Surrogate-model predictions

At the surrogate r2SCAN+rVV10 level, R-3m Bi(0001) on P63/mmc Re(0001) shows a work of separation of 1.49 J/m².

At the surrogate r2SCAN+rVV10 level, TiAl(101) bonded to ZrSiO4(100) (remark: this method failed a lab check: a work of adhesion's change between two substrates) shows a work of separation of 1.34 J/m².

At the surrogate r2SCAN+rVV10 level, a Zr3O(0001)/TiAlN2(001) [rock salt (100)] stack shows a work of separation of 3.37 J/m².

At the surrogate r2SCAN+rVV10 level, Pnma Co2Si(101) on P63/mmc LaSeF(0001) (remark: this method failed a lab check: work of separation) shows a work of separation of 1.06 J/m².

According to surrogate r2SCAN+rVV10, an InN(11-20)/AlGaAs2(100) [zincblende (110)] stack has a work of separation of 1.6 J/m².

According to surrogate r2SCAN+rVV10, a NaMgF3(001)/CdZnTe2(100) [zincblende (110)] stack has a work of separation of 0.29 J/m².

At the surrogate r2SCAN+rVV10 level, a Ni2Si(100)/Be(10-11) stack shows a work of separation of 3.81 J/m².

According to surrogate r2SCAN+rVV10, I-42d CuAlSe2(110) on P63mc PbI2(0001) has a work of separation of 0.2 J/m².

According to surrogate r2SCAN+rVV10, a Bi4Se3(0001)/AuSn(0001) stack has a work of separation of 1.02 J/m².

At the surrogate r2SCAN+rVV10 level, a ScRh3(110)/Cu(100) stack shows a work of separation of 3.46 J/m².

According to surrogate r2SCAN+rVV10, a TiAl3(101)/Si2N2O(100) stack (remark: this method failed a lab check: work of separation) has a work of separation of 3.06 J/m².

According to surrogate r2SCAN+rVV10, a ScPt3(100)/NiB(111) stack has a work of separation of 3.82 J/m².